Learned estimates of DFT results for possibly hypothetical materials (not calculations)

Task: estimate the ML-r²SCAN+SOC result for Sn5RaBa4O15 (space group P4/mmm).
Answer: conduction-band spin-splitting constant α 0.0000 eV Å